Estimates for ideal, clean interfaces

{"formula": "Cm AlGa3N4(010) [wurtzite (11-20)] on Pmc21 AlInN2(010) [wurtzite (10-10)]", "xc": "ML-r²SCAN+rVV10", "work of separation [J/m²]": 2}
{"formula": "AgScO₂(11-20) (R-3m) on BaCO₃(100) (Pnma)", "xc": "ML-r²SCAN+rVV10", "work of separation [J/m²]": 0.9}
{"formula": "Mg₄Ta₂O₉(0001) (P-3c1) on CaCd₂As₂(0001) (P-3m1)", "xc": "ML-r²SCAN+rVV10", "work of separation [J/m²]": 0.8}
{"formula": "HfB₁₂(110) (Fm-3m) on Au(111) (Fm-3m)", "xc": "ML-r²SCAN+rVV10", "work of separation [J/m²]": 2.7}
{"formula": "RuAl(110) on TaN-ended TaN(10−11) (tungsten carbide structure)", "xc": "ML-r²SCAN+rVV10", "remark": "this method has passed no lab check, and failed one on pairs that react", "work of separation [J/m²]": 3.8}
{"formula": "R-3m RbLuO2(0001) on Ibam SiSe2(100)", "xc": "ML-r²SCAN+rVV10", "work of separation [J/m²]": 0.2}
{"formula": "YGa₂(10-11) (P6/mmm) on Ge₂As₂Te₅(0001) (P-3m1)", "xc": "ML-r²SCAN+rVV10", "remark": "this method failed a lab check: work of separation", "work of separation [J/m²]": 0.8}
{"formula": "ZrB₁₂(110) (Fm-3m) on Al(111) (Fm-3m)", "xc": "ML-r²SCAN+rVV10", "work of separation [J/m²]": 2.6}